Estimated by a model fitted to DFT

ML-predicted HSE06 gives a complex of Lu at a site normally held by Zn and an extra F atom between lattice sites at nearest-neighbour separation in InGaZnO4 in P2/m (an ordered alloy) (remark: shallow levels aren't counted) a thermodynamic charge transition level (+1/0) from the valence band of 0.55 eV.

surrogate HSE06 gives O on C's site next to interstitial Na in diamond (C) (remark: shallow levels aren't counted) a transition level above valence band (+1/0) of 2.29 eV.

estimated HSE06 predicts that Mg substituting for Si next to a Si interstitial in diamond cubic Si in Fd-3m (remark: shallow levels aren't counted) has a location of ε(+1/0) above the valence band edge of 0.55 eV.

ML-HSE06 gives one Mg atom in place of a host Si atom immediately neighbouring an extra N atom between lattice sites in 4H-SiC (remark: shallow levels aren't counted) a 0/-1 thermodynamic level (from VBM) of 1.27 eV.

surrogate HSE06 predicts that the Te_O-C_i complex in alpha-Al2O3 in R-3c (remark: shallow levels aren't counted) has a position of the +6/+4 level above the VBM of 0.37 eV.

surrogate HSE06 gives Ga at an In site next to La in place of one In atom in bixbyite In2O3 in Ia-3 (remark: shallow levels aren't counted) a (+1/0) level measured from the valence band maximum of 0.6 eV.

estimated HSE06 predicts that Mg on Ga's site next to Zn on Ga's site in zinc-blende GaSb in F-43m (remark: shallow levels aren't counted) has a ε(-1/-2) referenced to the valence band edge of 0.18 eV.

ML-estimated HSE06 gives a carbon atom occupying a silicon site next to a lithium atom at an interstitial site in zinc-blende SiGe (an ordered alloy) (remark: shallow levels aren't counted) a +1/-1 charge-state transition energy above the VBM of 1.09 eV.

ML-estimated HSE06 predicts that a complex of Si on the Ca site and Ti substituting for Ca in fluorite CaF2 (remark: shallow levels aren't counted) has a transition level above valence band (+4/+3) of 3.67 eV.

ML-estimated HSE06 gives the Zn vacancy beside Mo at a Zn site in zinc-blende ZnS in F-43m (remark: shallow levels aren't counted) a transition level above valence band (+2/0) of 0.19 eV.

ML-estimated HSE06 predicts that P on Hf's site next to a vacancy of O in monoclinic HfO2 (remark: shallow levels aren't counted) has a +1/0 level, VBM-referenced of 4.06 eV.

ML-HSE06 gives niobium at a hafnium site paired with yttrium substituting for hafnium in zircon-type HfSiO4 (remark: shallow levels aren't counted) a transition level above valence band (0/-1) of 4.06 eV.

ML-HSE06 predicts that a single N interstitial immediately neighbouring an extra Mn atom between lattice sites in wurtzite GaN (remark: shallow levels aren't counted) has a transition level above valence band (+3/+2) of 0.51 eV.

estimated HSE06 gives a nearest-neighbor pair of sulfur substituting for oxygen and hafnium at an oxygen site in HfZrO4 in Pc (an ordered alloy) (remark: shallow levels aren't counted) a -2/-3 level relative to the VBM of 5.52 eV.

estimated HSE06 gives a nearest-neighbor pair of interstitial Cu and As replacing an O atom in monoclinic ZrO2 in P21/c (remark: shallow levels aren't counted) a thermodynamic charge transition level (+5/+4) from the valence band of 1.65 eV.

ML-estimated HSE06 gives a complex of substitutional C on the S sublattice and Y substituting for W in bulk 2H-WS2 (remark: shallow levels aren't counted) a transition level above valence band (0/-1) of 0.47 eV.